# Properties predicted by machine learning for materials that may not exist (not calculations)

With ML-HSE06 hybrid DFT, we obtain for HgCaO2 (space group C2/m) a high-frequency relative permittivity of 3.81.